Estimates from a network trained on simulations for real and hypothetical materials (not calculations):

| crystal | theory | remark | ΔE_form [eV/atom] |
|---|---|---|---|
| amorphous Si79Al17V4 oxide | ML-r2SCAN | a learned potential made the glass | -2.93 |
| amorphous silicon magnesium oxynitride (Mg/(Si+Mg) = 0.04, N/(N+O) = 0.36) | ML-r2SCAN | a learned potential made the glass | -2.13 |
| amorphous Si₀.₆₂La₀.₃₄Sc₀.₀₄O₁.₈₁ | ML-r2SCAN | a learned potential made the glass | -3.24 |
| amorphous Si₀.₀₇Sb₀.₂₄S₀.₆₉ | ML-r2SCAN+D3 | a learned potential made the glass | -0.23 |
| amorphous Ti84La13Sb3 oxide | ML-r2SCAN | a learned potential made the glass | -2.80 |
| amorphous Sc₀.₁Sb₀.₁₁Te₀.₇₉ | ML-r2SCAN+D3 | a learned potential made the glass | -0.07 |
| amorphous Sr₀.₆₄Si₀.₃La₀.₀₆O₁.₃₃ | ML-r2SCAN | a learned potential made the glass | -3.18 |
| amorphous Si₀.₂₂As₀.₂₅S₀.₅₃ | ML-r2SCAN+D3 | a learned potential made the glass | -0.37 |
| amorphous Si₀.₃₆Al₀.₃₄Y₀.₃O₁.₆₈ | ML-r2SCAN | a learned potential made the glass | -3.26 |
| amorphous As₀.₂Se₀.₄₈S₀.₃₂ | ML-r2SCAN+D3 | a learned potential made the glass | 0.04 |
| amorphous Si51Ge26Sc23 oxide | ML-r2SCAN | a learned potential made the glass | -2.85 |
| Si-La-Ta-O glass (cation ratio Si:La:Ta = 51:30:19) | ML-r2SCAN | a learned potential made the glass | -3.18 |
| amorphous Mg₀.₁₅Ge₀.₂₉Se₀.₅₆ | ML-r2SCAN+D3 | a learned potential made the glass | -0.46 |
| amorphous As₀.₁₈Sb₀.₁Te₀.₅₈S₀.₁₄ | ML-r2SCAN+D3 | a learned potential made the glass | 0.05 |
| amorphous Mg₀.₇₃Si₀.₂₇O₁.₂₇ | ML-r2SCAN | a learned potential made the glass | -2.89 |
| amorphous Ga₀.₀₇Ge₀.₀₈Te₀.₇₉Se₀.₀₆ | ML-r2SCAN+D3 | a learned potential made the glass | 0.01 |
| amorphous La₀.₁₂Ge₀.₃₁As₀.₀₈Se₀.₁S₀.₃₉ | ML-r2SCAN+D3 | a learned potential made the glass | -0.50 |
| amorphous Ge₀.₁₇As₀.₁₁Se₀.₇₂ | ML-r2SCAN+D3 | a learned potential made the glass | -0.09 |
| amorphous As₀.₂₈Sb₀.₁₁Te₀.₆₁ | ML-r2SCAN+D3 | a learned potential made the glass | 0.09 |
| amorphous Si43Ta35Al22 oxide | ML-r2SCAN | a learned potential made the glass | -2.95 |
| amorphous Si56Ti31Y9Cu4 oxide | ML-r2SCAN | a learned potential made the glass | -3.00 |
| amorphous Ge₀.₀₉Si₀.₁₆Se₀.₇₅ | ML-r2SCAN+D3 | a learned potential made the glass | -0.23 |
| amorphous silicon scandium oxynitride (Sc/(Si+Sc) = 0.11, N/(N+O) = 0.28) | ML-r2SCAN | a learned potential made the glass | -2.38 |
| amorphous Ge₀.₂₈As₀.₀₆Se₀.₆₆ | ML-r2SCAN+D3 | a learned potential made the glass | -0.15 |
| amorphous Sb43La20Al20Ho17 oxide | ML-r2SCAN | a learned potential made the glass | -2.69 |
| amorphous silicon aluminum oxynitride (Al/(Si+Al) = 0.35, N/(N+O) = 0.37) | ML-r2SCAN | a learned potential made the glass | -2.20 |
| amorphous Ge11Ga9Se80 | ML-r2SCAN+D3 | a learned potential made the glass | -0.14 |
| amorphous silicon yttrium titanium oxynitride (Y/(Si+Y+Ti) = 0.36, Ti/(Si+Y+Ti) = 0.05, N/(N+O) = 0.28) | ML-r2SCAN | a learned potential made the glass | -2.69 |
| amorphous As66Ti34 oxide | ML-r2SCAN | a learned potential made the glass | -2.22 |
| amorphous Al₀.₆₁Si₀.₃₁Sc₀.₀₈O₁.₆₅₅ | ML-r2SCAN | a learned potential made the glass | -3.10 |
| amorphous Ti₀.₇₇Si₀.₂₃O₂ | ML-r2SCAN | a learned potential made the glass | -2.86 |
| amorphous Si₀.₄₇Sc₀.₄₁Al₀.₁₂O₁.₇₃₅ | ML-r2SCAN | a learned potential made the glass | -3.23 |